crystal	space group	case	functional	remark	result
MgIr$_{5}$(010) surface	#65	-	ML-r2SCAN	-	work function φ 4.06 eV
Pt$_{3}$Sn(111)/single-layer h-BN contact	-	-	ML-r2SCAN+rVV10 with HSE06 band edges	this method failed a lab check	n-type SBH 3.64 eV
Cu$_{2}$InAlTe$_{4}$	#82	Al-site Mg	an ML model of the study of a defect (r2SCAN+rVV10, against HSE06's band edges)	further charges may be stable	defect formation energy for a midgap Fermi level, minimized over the allowed atomic chemical potentials -0.03 eV
Cd2ZnTe3	Cc	Si on Te's site, in the growth that favours it most	ML-r2SCAN+rVV10 with HSE06 band edges	further charges may be stable	midgap formation energy 2.05 eV
crystalline Ni$_{3}$Ag on an a-ZrO$_{2}$ substrate, with 2 O/nm² at the interface	-	-	ML-r2SCAN	a learned potential made the glass; this method failed a lab check	metal gate effective work function 4.75 eV
amorphous B–N–H (42 at.% B, 49 at.% N and 9 at.% H, mass density 2.411 g cm⁻³)	-	-	ML-r2SCAN+rVV10	a learned potential made the glass	Young's modulus (Y) 223 GPa
Hf$_{3}$P$_{5}$	#141	-	ML-r2SCAN	-	estimated E$_{g}$ 0.00 eV
LiSi$_{2}$B$_{6}$Te(001) surface	#2	from the bulk band edges	ML-HSE06	-	ionization energy 4.95 eV
Co(10-10)/single-layer BiOCl contact	-	-	ML-r2SCAN+rVV10 with HSE06 band edges	this method failed a lab check	n-type SBH -0.36 eV
AgTaO$_{3}$/Ag$_{0.5}$K$_{0.5}$NbO$_{3}$ heterojunction, (001) orientation, at the in-plane lattice constant of Ba$_{0.5}$Ca$_{0.5}$Zr$_{0.5}$Hf$_{0.5}$O$_{3}$	-	-	an ML model of a dielectric-dependent hybrid + spin-orbit coupling	this method failed a lab check	conduction band offset ΔE$_{c}$ (positive if lower in AgTaO$_{3}$) -0.65 eV
LiBaLuO$_{3}$	#63	-	ML-HSE06	-	ΔE$_{f}$ -2.87 eV/atom
Pd(001)–brookite-type TiO$_{2}$(110) interface	-	-	ML-r2SCAN+rVV10 with HSE06 band edges	-	n-type SBH 0.71 eV
BaCdTe$_{2}$	#122	-	ML-r2SCAN	-	estimated E$_{g}$ 1.65 eV
Yb/β-Ga$_{2}$O$_{3}$(100) metal-semiconductor junction	-	-	ML-r2SCAN with HSE06 band edges	this method failed a lab check	n-type SBH 0.02 eV
Ni$_{2}$MnSn	#123	-	ML-r2SCAN	-	plasma frequency 4.68 eV
barium hexafluoropalladate(IV)	#12	-	ML-HSE06	-	estimated E$_{g}$ 4.19 eV